# Learned estimates of DFT results for real and hypothetical materials (not first-principles results)

At the ML-r²SCAN+rVV10 level, YPS₃ in P2₁/m (300 K) shows a median phonon scattering time for heat-carrying modes of 9.6 ps. According to ML-r²SCAN, Li4MgHg3As3P in P4/nmm (at 300 K) has a median phonon scattering time for heat-carrying modes of 6.2 ps.